Co1 H4 Na1 (#15)
functional: ML-r2SCAN+U+rVV10
hole effective mass: 3.9 m_e

WCo4Au5 (P4/mmm), neutral Au vacancy, Au-rich
functional: ML-r2SCAN
defect formation enthalpy ΔHf: 0.79 eV

Ni5 Pd3 (#166), (10-14) surface plane
functional: ML-r2SCAN
E_surf: 1.79 J/m2

La (001)/ReO3 (110) (rhenium trioxide structure) interface
functional: ML-r2SCAN+rVV10
remark: this method failed a lab check
ideal work of separation (W_sep): 4.42 J/m2

Cl4 Ra1 Sr1 (#123), (1 1 5) surface plane
functional: ML-r2SCAN+rVV10
E_surf: 0.34 J/m2

melt-quenched amorphous Ta21.2Ti6Hf2.7O70.2
functional: ML-r2SCAN+rVV10
remark: a learned potential made the glass
mass density ρm: 7.14 g/cm³

Nb1 Ti1 V1 W1 (#216)
functional: ML-r2SCAN
predicted electronic band gap: 0.00 eV

Mn4 Na3 Te6 (#12)
functional: ML-r2SCAN+rVV10
predicted electronic band gap: 0.00 eV